Estimates from a network trained on simulations for real and hypothetical materials.

CrAl2Te4 in P-3m1, trigonal was studied in ML-DFT (r2SCAN), where its predicted band-gap energy equals 0.0 eV.

Within ML-r²SCAN+D4, MoCrBrClO5 in P3, trigonal is found to have a predicted band-gap energy of 1.2 eV.

Within ML-r²SCAN+rVV10, AgNaCsSeCl in Cmc2_1, orthorhombic is found to have a predicted band-gap energy of 1.2 eV.

Be2Si2CN5 in P3m1, trigonal was studied in ML-r²SCAN+rVV10, where its predicted band-gap energy equals 0.5 eV.

Within ML-r²SCAN+rVV10, magnesium zirconate in R-3, rhombohedral is found to have a predicted band-gap energy of 5.1 eV.

Within ML-r²SCAN+U, ReMo2P5Pb2O19 in Pna21 is found to have a predicted band-gap energy of 1.6 eV.

Within ML-r²SCAN+rVV10, Ca2GeSe3 in Immm, orthorhombic is found to have a predicted band-gap energy of 1.7 eV.

SnAgIn6AlMg in P4_2/mnm, tetragonal was studied in ML-DFT (r2SCAN), where its predicted band-gap energy equals 0.0 eV.